Output of a DFT surrogate for possibly hypothetical materials (not simulated directly).

ML-r2SCAN+rVV10 with HSE06 band edges run on lithium iodide (100) (Fm3̄m)/barium fluoride (111) (Fm3̄m) interface finished: valence band offset (LiI relative to BaF₂) = 3.9 eV
ML-r2SCAN run on ErAu on a silicon(111) substrate finished: areal energy density of the interface = 0.4 J/m2
ML-HSE06 + SOC run on junction between Al₀.₄₃₇₅Ga₀.₅₆₂₅As₀.₀₆₂₅Sb₀.₉₃₇₅ and zinc sulfide, coherently strained to (001)-oriented GaSb (remark: this method failed a lab check) finished: valence band offset (Al₀.₄₃₇₅Ga₀.₅₆₂₅As₀.₀₆₂₅Sb₀.₉₃₇₅ relative to ZnS) = 1.3 eV
ML-r2SCAN on a learned potential's paths run on K2 Mo3 Se4 [#221], diffusion of interstitial K, ion charge: 1, path: the easiest finished: E_mig = 0.3 eV